Surrogate-model predictions

compound, space group, case, method, remark, result
ZB InP, -, 1NN complex of a vacancy left by a missing In atom with a single Ga atom replacing In, ML-predicted HSE06, -, neutral complex dissociation energy 0.1 eV
zinc-blende ZnTe, -, F on the Te site paired with a Te vacancy carrying total charge +2, ML-predicted HSE06, -, long-range migration barrier 1.71 eV
bixbyite In2O3, -, S on O's site next to Ti on In's site, ML-HSE06, -, binding energy (Fermi level at mid-gap) -0.32 eV
β-Ga2O3, C2/m, S on O's site next to interstitial O, ML-HSE06, shallow levels aren't counted, transition level above valence band (+4/+2) 1.24 eV
wurtzite ZnO, P63mc, Ni_i defect and the Be interstitial on neighbouring sites, ML-estimated HSE06, shallow levels aren't counted, distance of the +3/+2 level below the conduction band 1.41 eV
monoclinic HfO2, P21/c, B_Hf substitutional defect directly beside Mn occupying one Hf site, ML-estimated HSE06, -, binding energy at E_F = the host's own trapped hole's level 0.27 eV
"hafnon, HfSiO4", -, "W interstitial, q = 0", surrogate HSE06, -, migration barrier 1.18 eV
Cu2O, Pn-3m, "interstitial Ni in the +2 charge state, cuprite", ML-r2SCAN, -, migration energy 0.77 eV
2H-WS2, P63/mmc, single Cu interstitial next to an empty S lattice site, ML-predicted HSE06, -, energy gain upon v_S(-1) + Cu_i(+1) → v_S–Cu_i(0) 1.61 eV
HfZrO4, Pc, "single Re atom replacing Hf adjacent to a single Zn atom replacing Hf, an ordered alloy", ML-HSE06, -, pair binding energy for a Fermi level at the host's own trapped hole's level 0.2 eV
4H-SiC, P63mc, O at a site normally held by C next to one Ni atom in an interstitial position, ML-HSE06, -, binding energy (attraction positive) for O_C(+1) + Ni_i(0) → O_C–Ni_i(+1) 1.21 eV
cubic CaF2, "Fm-3m, no. 225", vanadium interstitial adjacent to an O substitutional on F, estimated HSE06, shallow levels aren't counted, (0/−1) charge transition level above the VBM 8.19 eV